Rough figures, taken from calculations and perturbed at random

Q: What does approximate r²SCAN give for vacancy-assisted diffusion of substitutional Zr on Hf sites in monoclinic HfO2 [P21/c, no. 14] (-4 charge state)?
A: The migration barrier (along [0 0 1]) is 3.14 eV.

Task: estimate the approximate HSE06 result for C on O's site next to N on O's site in beta-Ga2O3 [C2/m].
Answer: binding energy (positive if they attract) (between neutral defects) 1.29 eV

Task: estimate the approximate r²SCAN result for vacancy-assisted diffusion of substitutional Al on Cd sites in zincblende CdTe [F-43m, no. 216] (-1 charge state).
Answer: migration barrier (in all three dimensions) 1.33 eV

Q: What does approximate HSE06 give for the C_Si-N_i complex in c-Si?
A: The binding energy (positive if they attract) (C_Si(0) + N_i(0) → C_Si–N_i(0)) is 0.65 eV.

Task: estimate the approximate r²SCAN result for La_i diffusion in zincblende InP [F-43m, no. 216] (+3 charge state).
Answer: migration barrier (in all three dimensions) 0.42 eV

Task: estimate the approximate r²SCAN result for Al migration by the interstitial mechanism in GaAs [F-43m] (zinc-blende, charge +3).
Answer: migration barrier (in all three dimensions) 1.44 eV

Q: What does approximate HSE06 give for the Mg_Ti-H_i complex in rutile TiO2 (remark: sensitive to the host's soft mode)?
A: The binding energy (positive if they attract) (Fermi level at the host's own trapped electron's level) is -0.17 eV.

Task: estimate the approximate HSE06 result for the C_Ga-Fe_Ga complex in α-GaN.
Answer: transition level above valence band (+2/+1) 0.28 eV

Q: What does approximate HSE06 give for B on C's site next to S on C's site in 4H-SiC [P63mc]?
A: The binding energy (positive if they attract) (B_C(-1) + S_C(+1) → B_C–S_C(0)) is 0.64 eV.

Task: estimate the approximate r²SCAN result for Na_i diffusion in ordered crystalline ZnGaInO4 [P2/m, no. 10] (+1 charge state).
Answer: migration barrier (along [0 1 0]) 0.28 eV

Q: What does approximate HSE06 give for Ga on Zr's site next to Ga on Zr's site in monoclinic ZrO2 [P21/c]?
A: The transition level above valence band (0/-2) is 1.24 eV.

Q: What does approximate HSE06 give for the Hf_Al-H_i complex in α-Al2O3?
A: The transition level above valence band (0/-1) is 7.17 eV.

Task: estimate the approximate HSE06 result for the Si_In-Si_In complex in CuAu-I ordered In0.5Ga0.5As [P-4m2, no. 115] (ordered mixed crystal).
Answer: binding energy (positive if they attract) (Si_In(+1) + Si_In(+1) → Si_In–Si_In(+2)) 0.02 eV

Q: What does approximate HSE06 give for the Al_Y-Hf_Y complex in cubic Y2O3 [Ia-3, no. 206]?
A: The binding energy (positive if they attract) (Fermi level at the host's own trapped hole's level) is -0.68 eV.

Q: What does approximate HSE06 give for the Ge_C-Mg_C complex in diamond (C)?
A: The transition level above valence band (+1/0) is -0.04 eV.

Task: estimate the approximate HSE06 result for a vacancy of P next to interstitial H in zinc-blende GaP [F-43m] (remark: v_P–H_i can rearrange into a lower defect; v_P can rearrange into a lower defect).
Answer: binding energy (positive if they attract) (v_P(+1) + H_i(+1) → v_P–H_i(+2)) 1.55 eV